1. SrSc₂Se₄ in Fd3̄m, #227, (111) surface, from the bulk band edges: ML-HSE06 hybrid DFT ionization energy 4.53 eV
2. Na₄CeNp₃S₈ in R3̄m, #166, (0001) surface, from the bulk band edges: ML-HSE06 hybrid DFT ionization energy 2.61 eV
3. Al7Ga7Se8O36 in P-1, (001) surface, from the bulk band edges: ML-r2SCAN meta-GGA ionization energy 6.55 eV
4. SrSeO₃ in R3c, #161, (0001) surface, from the bulk band edges: ML-HSE06 hybrid DFT ionization energy 5.75 eV
5. LaTiVO6 in P4mm, (101) surface, from the bulk band edges: ML-r2SCAN meta-GGA ionization energy 6.80 eV
6. YSiO₂N in C2/c, #15, (110) surface, from the bulk band edges: ML-r2SCAN meta-GGA ionization energy 5.94 eV
7. MgSnO₃ in R32, #155, (101̄7) surface, from the bulk band edges: ML-r2SCAN meta-GGA ionization energy 7.59 eV
8. BOF in Pnma, #62, (102) surface, from the bulk band edges: ML-HSE06 hybrid DFT ionization energy 10.79 eV
9. Li₂FeSnSe₄ in Pmn2₁, #31, (101) surface, from the bulk band edges: ML-r2SCAN+rVV10 ionization energy 5.16 eV
10. HfZrSnO₆ in P1̄, #2, (1̄11) surface, from the bulk band edges: ML-HSE06 hybrid DFT ionization energy 8.31 eV
11. Ga₂Ti₄O₉ in C2/c, #15, (101̄) surface, from the bulk band edges: ML-HSE06 hybrid DFT ionization energy 5.20 eV
12. Gd₂Zr₂O₅Se₂ in I4/mmm, #139, (102) surface, from the bulk band edges: ML-r2SCAN meta-GGA ionization energy 4.79 eV
13. CaAg2S2 in P-3m1, (10-12) surface, from the bulk band edges: ML-r2SCAN meta-GGA ionization energy 5.15 eV
14. SrGa₄S₇ in Pmn2₁, #31, (110) surface, from the bulk band edges: ML-r2SCAN+rVV10 ionization energy 6.49 eV
15. CdTi(BO₃)₂ in P2/m, #10, (010) surface, from the bulk band edges: ML-HSE06 hybrid DFT ionization energy 8.39 eV
16. Ba2SiO4 in P21/c, (001) surface, from the bulk band edges: ML-r2SCAN meta-GGA ionization energy 4.12 eV
17. Bi₄P₂O₉ in C2/c, #15, (111̄) surface, from the bulk band edges: ML-r2SCAN+rVV10 ionization energy 5.23 eV
18. Ba₃GaSe₄Br in Pnma, #62, (100) surface, from the bulk band edges: ML-r2SCAN+rVV10 ionization energy 5.73 eV
19. Tl₂Sn(SeO₄)₂ in R3̄m, #166, (011̄2) surface, from the bulk band edges: ML-r2SCAN+rVV10 ionization energy 6.63 eV
20. Li4V5O10 in P-1, (110) surface, from the bulk band edges: ML-HSE06 hybrid DFT ionization energy 4.40 eV
21. SrGeN₂ in P2₁2₁2₁, #19, (101) surface, from the bulk band edges: ML-r2SCAN meta-GGA ionization energy 3.51 eV
22. Cs₂PdCl₆ in Fm3̄m, #225, (110) surface, from the bulk band edges: ML-HSE06 hybrid DFT ionization energy 8.22 eV
23. Ba₃Al₂ZrO₈ in P3̄m1, #164, (112̄2) surface, from the bulk band edges: ML-HSE06 hybrid DFT ionization energy 5.31 eV
24. C₈H₆ClNO₃ in P4₃, #78, (110) surface, from the bulk band edges: ML-r2SCAN meta-GGA ionization energy 6.09 eV
25. Sr₅As₈ in Fmm2, #42, (011) surface, from the bulk band edges: ML-HSE06 hybrid DFT ionization energy 4.10 eV
26. Tl₄V₂S₁₁ in P1̄, #2, (012) surface, from the bulk band edges: ML-r2SCAN+rVV10 ionization energy 5.25 eV
27. ScBO3 in Fmmm, (111) surface, from the bulk band edges: ML-r2SCAN+U ionization energy 7.13 eV
28. C₄H₆MnO₅ in Pna2₁, #33, (010) surface, from the bulk band edges: ML-r2SCAN meta-GGA ionization energy 5.30 eV
29. SiTe₂ in P2₁/c, #14, (010) surface, from the bulk band edges: ML-r2SCAN+rVV10 ionization energy 5.29 eV
30. KGdTe₂ in R3̄m, #166, (011̄2) surface, from the bulk band edges: ML-r2SCAN+rVV10 ionization energy 4.78 eV
31. K₃NbO₄ in I4̄3m, #217, (100) surface, from the bulk band edges: ML-r2SCAN meta-GGA ionization energy 4.46 eV
32. BaY₂Ge₂O₇F₂ in P1̄, #2, (001) surface, from the bulk band edges: ML-r2SCAN meta-GGA ionization energy 6.23 eV